Machine-learning estimates, not calculations

wurtzite beryllium monoxide (P6$_{3}$mc), defect pair of an antimony-on-beryllium substitution and the hydrogen interstitial; ML-DFT-HSE06; association energy (p-type limit, E$_{F}$ = E$_{v}$, positive means attraction) -2.25 eV
cubic carborundum (SiC) (F-43m), vacancy-mediated manganese diffusion on the carbon sublattice, 3C, charge state +2; estimated DFT-HSE06; migration barrier 5.93 eV
GaN (P63mc), Ta migration by the vacancy mechanism, wurtzite, on Ga's site, paired with a vacancy of Ga, charge -1; surrogate DFT-HSE06; migration barrier 2.62 eV
indium monophosphide (InP), defect pair of a tellurium-on-phosphorus substitution and an indium monovacancy; ML-estimated DFT-HSE06; association energy (Te$_\text{P}$ (q = +1) + V$_\text{In}$ (q = -2) ⇌ (Te$_\text{P}$-V$_\text{In}$) (q = -1), positive means attraction) 1.38 eV
elemental silicon (Si), defect pair of the chromium interstitial and the nickel interstitial; surrogate DFT-HSE06 (remark: shallow levels aren't counted); (+1/0) defect level above the top of the valence band 1.06 eV
gallium(III) antimonide (GaSb), defect pair of an iron-on-gallium substitution and gallium on the antimony site; ML-estimated DFT-HSE06 (remark: shallow levels aren't counted); (-1/-2) defect level below the bottom of the conduction band 0.23 eV
aluminium nitride (AlN), defect pair of a magnesium-on-aluminum substitution and a manganese-on-aluminum substitution; estimated DFT-HSE06 (remark: shallow levels aren't counted); (+1/0) defect level above the top of the valence band 1.14 eV
diamond-cubic Ge (Fd-3m), Te on Ge's site next to interstitial Na; ML-DFT-HSE06; association energy (neutral defects, positive means attraction) 0.13 eV
anatase (titanium(IV) oxide), defect pair of the copper interstitial and the hydrogen interstitial; ML-DFT-HSE06; association energy (Cu$_\text{i}$ (q = +2) + H$_\text{i}$ (q = +1) ⇌ (Cu$_\text{i}$-H$_\text{i}$) (q = +3), positive means attraction) -0.12 eV
m-hafnium(IV) oxide, defect pair of a nickel-on-hafnium substitution and a tungsten-on-hafnium substitution; ML-predicted DFT-HSE06 (remark: shallow levels aren't counted); (-2/-3) defect level above the top of the valence band 5.11 eV
bixbyite diindium trioxide (Ia-3), defect pair of a gallium-on-indium substitution and the nickel interstitial; estimated DFT-HSE06; association energy (Ga$_\text{In}$ (q = 0) + Ni$_\text{i}$ (q = 0) ⇌ (Ga$_\text{In}$-Ni$_\text{i}$) (q = 0), positive means attraction) 0.36 eV
cubic Ge1 Si1 (F-43m), manganese diffusing interstitially, ordered zinc-blende, charge state +2; ML-predicted DFT-r2SCAN; migration barrier 0.72 eV
monoclinic zirconium(IV) oxide (P2$_{1}$/c), defect pair of a silicon-on-zirconium substitution and a tin-on-zirconium substitution; ML-DFT-HSE06 (remark: shallow levels aren't counted); (0/-2) defect level above the top of the valence band 4.02 eV
magnesium monoxide (MgO), defect pair of an arsenic-on-oxygen substitution and interstitial magnesium; surrogate DFT-HSE06; association energy (As$_\text{O}$ (q = 0) + Mg$_\text{i}$ (q = +2) ⇌ (As$_\text{O}$-Mg$_\text{i}$) (q = +2), positive means attraction) 0.59 eV
wurtzite ZnO (P63mc), As on O's site next to Sn on Zn's site; ML-estimated DFT-HSE06; association energy (As$_\text{O}$ (q = 0) + Sn$_\text{Zn}$ (q = +2) ⇌ (As$_\text{O}$-Sn$_\text{Zn}$) (q = +2), positive means attraction) 0.49 eV
h-BN (P63/mmc), N on B's site next to Si on B's site; surrogate DFT-HSE06; association energy (n-type limit, E$_{F}$ = E$_{c}$, positive means attraction) 1.02 eV